Calculated results with some random noise added

compound & symmetry & system & theory & pair binding energy (neutral defects, isolated defects minus complex) [eV] \\
\hline
monoclinic HfO2 & P21/c & Lu on Hf's site next to Sn on Hf's site & approximate HSE06 hybrid DFT & 0.03 \\